Estimates for ideal, clean interfaces

- ruthenium(0001) [P6$_{3}$/mmc]/diniobium carbide (100) [Pnma] junction: estimated r²SCAN+rVV10 interface separation energy 4.01 J/m^2
- F-43m ZnSe(110) on I4/mmm Bi2O2Te(103): estimated r²SCAN+rVV10 interface separation energy 0.51 J/m^2
- BaMg$_{2}$Bi$_{2}$(10-11) [P-3m1]/calcium metaantimonate (11-20) [P-31m] junction: estimated r²SCAN+rVV10 interface separation energy 1.19 J/m^2
- R-3m Bi4Se3(0001) on Im-3m Mo(110): estimated r²SCAN+rVV10 interface separation energy 2.23 J/m^2
- Ta$_{6}$S(001) [C2/c]/iridium(111) [Fm-3m] junction: estimated r²SCAN+rVV10 interface separation energy 5.66 J/m^2
- tantalum(100) [Im-3m]/hafnium disulfide (0001) [P-3m1] junction: estimated r²SCAN+rVV10 (remark: this method failed a lab check: work of separation) interface separation energy 2.11 J/m^2
- P6/mmm SrPd5(0001) on Im-3m W(100): estimated r²SCAN+rVV10 interface separation energy 4.99 J/m^2
- P63/mmc Co(10-11) on R-3m Sb(0001): estimated r²SCAN+rVV10 interface separation energy 1.54 J/m^2
- indium(101) [I4/mmm]/cuprous chromite (01-12) [R-3m] junction: estimated r²SCAN+rVV10 (remark: this method failed a lab check: work of separation) interface separation energy 0.77 J/m^2
- P-3m1 PtTe2(0001) on R-3 BaSnF6(11-20): estimated r²SCAN+rVV10 (remark: this method failed a lab check: work of separation) interface separation energy 0.24 J/m^2
- P4/mmm FeNi(001) on Fm-3m Rb2Se(110): estimated r²SCAN+rVV10 (remark: this method failed a lab check: work of separation) interface separation energy 0.82 J/m^2
- molybdenum disilicide (001) [I4/mmm]/LaCu$_{2}$(10-10) [P6/mmm] junction: estimated r²SCAN+rVV10 interface separation energy 3.24 J/m^2
- LaCu$_{2}$(0001) [P6/mmm]/osmium(0001) [P6$_{3}$/mmc] junction: estimated r²SCAN+rVV10 interface separation energy 3.86 J/m^2
- PtSn$_{2}$(111) [Fm-3m]/copper aluminum diselenide (110) [I-42d] junction: estimated r²SCAN+rVV10 (remark: this method failed a lab check: work of separation) interface separation energy 0.6 J/m^2
- P4/mmm Ba2Nb5O9(001) on F-43m AlAs(100): estimated r²SCAN+rVV10 (remark: this method failed a lab check: work of separation) interface separation energy 1.73 J/m^2
- silicon(100) [Fd-3m]/barium orthoplumbate (001) [I4/mmm] junction: estimated r²SCAN+rVV10 interface separation energy 2.41 J/m^2
- iridium(100) [Fm-3m]/Zr$_{5}$Si$_{3}$(0001) [P6$_{3}$/mcm] junction: estimated r²SCAN+rVV10 interface separation energy 5.31 J/m^2
- copper niobium selenide (100) [P-43m]/Sr$_{3}$Ti$_{2}$O$_{7}$(001) [I4/mmm] junction: estimated r²SCAN+rVV10 interface separation energy 0.94 J/m^2
- NdCd(110) [Pm-3m]/TiW(110) [Fd-3m] [bcc (110)] junction: estimated r²SCAN+rVV10 interface separation energy 2.78 J/m^2
- NbPd$_{3}$(101) [I4/mmm]/barium triselenide (100) [P-42$_{1}$m] junction: estimated r²SCAN+rVV10 (remark: this method failed a lab check: work of separation) interface separation energy 3.4 J/m^2
- cobalt disilicide (110) [Fm-3m]/ScRh$_{3}$(110) [Pm-3m] junction: estimated r²SCAN+rVV10 interface separation energy 4.41 J/m^2
- RbTmS$_{2}$(10-11) [R-3m]/calcium iodide (0001) [P-3m1] junction: estimated r²SCAN+rVV10 interface separation energy 0.18 J/m^2
- zinc orthostannate (101) [Imma] [spinel (111)]/zirconia(111) [Fm-3m] junction: estimated r²SCAN+rVV10 interface separation energy 0.92 J/m^2
- C2/m Ni3Sn4(100) on P4/nmm BaZrN2(001): estimated r²SCAN+rVV10 (remark: this method failed a lab check: work of separation) interface separation energy 1.96 J/m^2